C$_8$H$_{14}$N$_2$O$_7$ (P$\bar{1}$)
functional: ML-r2SCAN meta-GGA
formation energy per atom: -0.59 eV atom⁻¹

In$_{0.3125}$Ga$_{0.6875}$As$_{0.4375}$P$_{0.125}$Sb$_{0.4375}$/Cd$_x$Mg$_{1-x}$Se (x = 0.5625) heterostructure grown on InAs(110)
functional: ML-HSE06 + spin-orbit coupling
remark: this method failed a lab check
valence-band edge of In$_{0.3125}$Ga$_{0.6875}$As$_{0.4375}$P$_{0.125}$Sb$_{0.4375}$ above that of Cd$_{0.5625}$Mg$_{0.4375}$Se: 1.61 eV

GaSe (0001) [P$\bar{6}$m2]/MgF$_2$ (101) [P4$_2$/mnm] heterostructure
functional: ML-r²SCAN+rVV10 with HSE06 band edges
valence-band edge of GaSe above that of MgF$_2$: 5.03 eV

ZnIn2GeSb2P2 (P-1), (01-1) surface
functional: ML-r2SCAN meta-GGA
ΔE_S* (r2SCAN): -0.50 eV